Within ML-HSE06 + spin-orbit coupling, the In0.3125Ga0.6875As0.0625Sb0.9375/AlAs heterojunction grown on GaAs(110) (remark: this method failed a lab check) is found to have a conduction band offset of AlAs with respect to In0.3125Ga0.6875As0.0625Sb0.9375 of 0.34 eV.
Within ML-HSE06 + spin-orbit coupling, In0.125Al0.1875Ga0.6875As/GaP0.4375Sb0.5625 on In0.55Ga0.45As(001) (remark: this method failed a lab check) is found to have a conduction band offset of GaP0.4375Sb0.5625 with respect to In0.125Al0.1875Ga0.6875As of 0.41 eV.